We used a machine-learned model to estimate what the named method would give for every value below; these are not calculations or measurements. Some random noise has been added.

This section concerns the first-neighbour pair formed by the O vacancy and Sb on the O sublattice in SiO2, whose pair stabilization energy (energy saved by combining two neutral defects into a neutral complex) in ML-HSE06 is 2.6 eV.
The separation energy per unit area (after relaxation, impurity kept on the side that minimizes the energy) that ML-r2SCAN assigns to Na2O(111) (antifluorite structure) coated with Cr(110), with 0.38 ML of O at the boundary (remark: not checked against measurements) is 0.5 J/m².
For the AgMg(110)/Mg-ended MgB2(0001) (aluminium diboride structure) boundary decorated with 5.6e14 atoms/cm² of F (remark: this method has passed no lab check, and failed one on pairs that react), the impurity-modified work of separation at the ML-r2SCAN+rVV10 level of theory is 1.2 J/m².
We consider a single N atom replacing As directly beside C at a site normally held by As in In0.5Ga0.5As, with In and Ga in alternate (001) planes (the real alloy is mostly random), for which the ML-HSE06 binding energy (energy released when two neutral defects form a neutral pair) is about -0.2 eV.
Within the ML-r2SCAN approximation, the segregation energy per atom (most stable interface position minus a position inside the semiconductor) for an interstitial C atom at the buried interface of Gd5Si3-covered Ge(111) (remark: an idealized interface) takes the value -3.5 eV.
The impurity-modified work of separation obtained with ML-r2SCAN for Sr(111) on TaN-ended ε-Fe2N-type Ta2N(-12-11) with F at a coverage of 1.43 ML between them (remark: not checked against measurements) is about 1.28 J/m².
For reference, the ML-r2SCAN interface segregation energy (referenced to the dopant inside the semiconductor, negative if the best interface site attracts it) for Zn substituting for Ge at the junction of PtGa2 and Ge(111) (remark: an idealized interface) is -0.61 eV.
The ML-HSE06 prediction for the neutral-pair binding energy (positive when the pair is more stable than its separate neutral parts) of an interstitial Zn atom directly beside Ga at a site normally held by Ge in SiGe (F-43m) is about 1.46 eV.
In this work, the neutral-state binding energy for a complex of one Br atom in place of a host As atom and one Bi atom in place of a host As atom at nearest-neighbour separation in InGaAs2 at the ML-HSE06 level is 0.4 eV.
At the ML-r2SCAN level, the segregation energy (dopant energy at the best interface site minus that inside the semiconductor) for the Sn-on-Si substitution in the interfacial region of Pt2Ge/Si(001) (remark: an idealized interface) is -0.91 eV.
The relaxed separation work for the Sb(0001)/TaN-ended Ta2N(-12-11) (ε-Fe2N structure) stack with P at 2.9 atoms per nm² between the layers (remark: not checked against measurements), according to ML-r2SCAN, is 0.68 J/m2.
For the nearest-neighbour pair of an added Zn atom on top of the layer and S substituting for Se in monolayer WSe2 (remark: all defects neutral), the ML-HSE06 pairwise binding energy is 1.1 eV.
